Estimates, from a fitted model

Columns: ML-estimated atomic volume [Å³]; ML-estimated thermal conductivity [W/(m K)]; ML-estimated thermal expansion coefficient α [ppm/K]
Ba2MoB3 is 21 4.31 9.2
Zn2Hg2OCl6 is 24 0.54 21.1
Rb6CaO4 is 23 1.11 26.1
CsSc2F7 is 15.8 2.35 13.3
CaGa2Ge2 is 22 4.56 15.3
Cs2KAl3F12 is 14.9 1.79 21.6
GdCoAsF is 15.9 3.44 15.1
Li2Mg2Be2Ge3O11 is 10.4 4.09 7.8
IrMgY [P-62m] is 21 14.8 11.6
Y3Mn2Al8In9 is 20 20.7 17.7
Ba3Ga2Se6 is 30 0.79 13.8
TiBPO5 is 11.6 4.58 8.1
BaTi(VO4)2 is 14.9 2.29 7.0
Cr11Rh [Immm] is 12.2 13.9 9.8
Ag4S6 is 21 0.71 16.2
SrTlSClO4 is 17.7 0.95 21.5
KOsO3 is 12.7 8.1 11.5
Er4Re4O11 is 12.2 3.47 7.6
BaCBrNO is 21 1.23 23.6
EuH4NiSr is 13.6 2.36 16.9
K9Sr3Cr12O32F2 is 14.1 2.01 15.6
SrSNb2O8 is 14.2 1.66 10.6
RbTmBeSe3 is 26 1.40 19.6
KH3Co2S2O8 [No. 2] is 11.6 2.04 18.3